# Surrogate-model predictions for real and hypothetical materials (not calculations)

At the ML-r²SCAN level, Ca16PtS15 (Im-3m) shows a formation energy of -2.33 eV per atom.
According to ML-r2SCAN+rVV10, GaNbWS5 (Pm) has a formation energy of -0.97 eV per atom.
At the ML-r2SCAN+rVV10 level, KRb2Ag6As3O12 (P1) shows a formation energy of -1.16 eV per atom.
At the ML-r2SCAN+U level, CsRb3S8N12O16 (P21/c) shows a formation energy of -0.73 eV per atom.